Estimated by a model fitted to DFT

Compound & Functional & Remark & W$_{sep}$ [J/m²] \\
\hline
cubic CdSe (100) covered by tetragonal Ba$_{2}$ZnN$_{2}$ (001) & estimated r2SCAN+rVV10 & - & 1.24 \\
cubic CuI (110) covered by tetragonal CuGaS$_{2}$ (110) & estimated r2SCAN+rVV10 & - & 0.21 \\
rhombohedral InSe (0001) covered by hexagonal CdS (0001)A & estimated r2SCAN+rVV10 & - & 0.28 \\
orthorhombic YGe$_{3}$ (010) covered by cubic TiC (100) & estimated r2SCAN+rVV10 & - & 2.28 \\
hexagonal Be (10-11) covered by hexagonal Co (10-11) & estimated r2SCAN+rVV10 & - & 4.7 \\
C2/m Ni3Sn4(20-1) on R-3m CdCl2(0001) & estimated r2SCAN+rVV10 & this method failed a lab check: work of separation & 0.32 \\
P-6m2 WN(0001) on P-31m Ta2N(0001) & estimated r2SCAN+rVV10 & - & 6.76 \\
Fm-3m Yb(111) on Im-3m K(111) & estimated r2SCAN+rVV10 & - & 0.58 \\
cubic TaIr$_{3}$ (100) covered by tetragonal TiH$_{2}$ (101) & estimated r2SCAN+rVV10 & - & 4.35 \\
cubic ZrRu (100) covered by tetragonal Hf$_{3}$Ge$_{2}$ (110) & estimated r2SCAN+rVV10 & - & 5.19 \\
orthorhombic AlTaO$_{4}$ (001) covered by cubic CaTe (100) & estimated r2SCAN+rVV10 & - & 0.9 \\
orthorhombic V$_{6}$Si$_{5}$ (011) covered by hexagonal YGa$_{2}$ (0001) & estimated r2SCAN+rVV10 & - & 2.59 \\
Ni(111) on HfSi(210) (FeB structure) & estimated r2SCAN+rVV10 & this method has passed no lab check, and failed one on pairs that react & 3.97 \\
WC-type ZrTe (10-10) covered by TaN (10-11) (P-6m2) & estimated r2SCAN+rVV10 & - & 2.03 \\
thortveitite-type In$_{2}$Si$_{2}$O$_{7}$ (010) covered by cubic MgAg (100) & estimated r2SCAN+rVV10 & this method failed a lab check: work of separation & 2.45 \\
hexagonal Zr (10-10) covered by tetragonal WSi$_{2}$ (101) & estimated r2SCAN+rVV10 & - & 4.18 \\
Pm-3m PaIr3(100) on R-3m CuInO2(01-12) & estimated r2SCAN+rVV10 & this method failed a lab check: work of separation & 2.32 \\
cubic ZrN (100) covered by CsCl-type ThTe (111) & estimated r2SCAN+rVV10 & - & 1.5 \\
CsCl-type TbZn (100) covered by monoclinic TaSb$_{2}$ (001) & estimated r2SCAN+rVV10 & - & 3.13 \\
Pm-3m ScAl3(111) on P63mc MoN(11-20) & estimated r2SCAN+rVV10 & - & 3.56 \\
cubic FeNi$_{3}$ (110) covered by cubic YB$_{6}$ (110) & estimated r2SCAN+rVV10 & - & 3.93 \\
P63/mmc Li3P(0001) on P63mc CdSe(0001)A & estimated r2SCAN+rVV10 & - & 1.14 \\
Fm-3m Au(100) on F-43m BeSe(110) & estimated r2SCAN+rVV10 & this method failed a lab check: work of separation & 0.78 \\
rhombohedral PdCoO$_{2}$ (0001) covered by trigonal Ta$_{2}$C (01-11) & estimated r2SCAN+rVV10 & - & 5.05 \\